Predictions of a model fitted to DFT for known or invented materials (not first-principles results)

ML-r²SCAN+rVV10 run on C₃H₁₀N₉NaO₅ (Pc) finished: hole mass = 11 m_e